# Predictions of a model fitted to DFT for known or invented materials (not first-principles results)

ML-r2SCAN shifted to the HSE06 gap run on La2Te4O11 in P2_1/c, #14 finished: predicted onset energy in excess of the band gap Eg = 0.077 eV
ML-r2SCAN+rVV10 shifted to the HSE06 gap run on HoAgSe2 in P-42_1m, #113 (remark: 4f levels left out) finished: predicted onset energy in excess of the band gap Eg = 0.542 eV